film of HfRh3 on In2AsP(001) / ML-r²SCAN with HSE06 band edges (remark: this method failed a lab check) / Schottky barrier Φ_n: 0.04 eV
RhIn on BP(001) / ML-r²SCAN with HSE06 band edges (remark: this method failed a lab check) / Schottky barrier Φ_n: 1.39 eV
SrAgP(10-14) [P63/mmc]/Sr2B2O5(001) [P21/c] interface / ML-r²SCAN+rVV10 (remark: this method failed a lab check) / work of separation: 0.93 J/m²
TiHf2ZrN4 (space group P21212) / ML-r²SCAN / estimated bandgap energy: 0.00 eV
film of NbCr2 on ZnSe(001) / ML-r²SCAN with HSE06 band edges (remark: this method failed a lab check) / Schottky barrier Φ_n: 1.16 eV
amorphous As52Ge8Se40 / ML-r²SCAN+rVV10 (remark: a learned potential made the glass) / ΔE_form: -0.01 eV atom⁻¹
BePtSe3 (space group P3m1), (10-11) surface / ML-r²SCAN+rVV10 / surface energy σ: 0.78 J/m²
NiSi2 on Ge(110) / ML-r²SCAN / areal energy density of the interface: 0.85 J/m²